Surrogate-model predictions

Within estimated r2SCAN+rVV10, HfZrO4(110) [P-1] [baddeleyite (110)] deposited on AlO2H(100) [Pnma] is found to have an ideal work of separation of 1.1 J m-2.
Within estimated r2SCAN+rVV10, Sc(0001) on W5Si3(101) (W5Si3 structure) (remark: this method has passed no lab check, and failed one on pairs that react) is found to have an ideal work of separation of 4.1 J m-2.
Within estimated r2SCAN+rVV10, P6/mmm YGa2(0001) on F-43m SiC(110) (remark: this method failed a lab check: work of separation) is found to have an ideal work of separation of 2.9 J m-2.
Within estimated r2SCAN+rVV10, Im-3m V(110) on P3121 GaAsO4(01-12) (remark: this method failed a lab check: work of separation) is found to have an ideal work of separation of 4 J m-2.
P63/mmc Zr(10-10) on Fddd TiSi2(001) was studied in estimated r2SCAN+rVV10, where its ideal work of separation equals 3.8 J m-2.
MoSi2(001) [I4/mmm] deposited on CdTe(111)B [F-43m] was studied in estimated r2SCAN+rVV10 (remark: this method failed a lab check: work of separation), where its ideal work of separation equals 0.8 J m-2.
Ta2Se(001) [P4/nmm] deposited on ZrGe2(010) [Cmcm] was studied in estimated r2SCAN+rVV10, where its ideal work of separation equals 1.1 J m-2.
Within estimated r2SCAN+rVV10, Cr(110) on a Sc2Si2O7(110) substrate (remark: this method failed a lab check: a work of adhesion's change between two substrates) is found to have an ideal work of separation of 1.3 J m-2.